According to ML-r2SCAN+rVV10, C6H11Cl3N2 (space group P-1) has a valence-band hole effective mass of 6.5 m_0.

At the ML model of a dielectric-dependent hybrid with spin–orbit coupling level, PbZrO3/CaZr0.25Sn0.75O3 on LaGa0.5Sc0.5O3(001) (remark: this method failed a lab check) shows a valence band discontinuity ΔE$_{v}$ (positive if higher in PbZrO$_{3}$) of 1.57 eV.